Learned estimates of DFT results for materials that may not exist (not simulated directly).

## LiCuBa4 in P4/mmm
ML-r2SCAN results
resistivity ρ at 300 K: 58 μΩ-cm

## BaCa5Zr6Ga2P(110) slab in Cmc21
ML-r2SCAN+rVV10 results
work function φ: 2.74 eV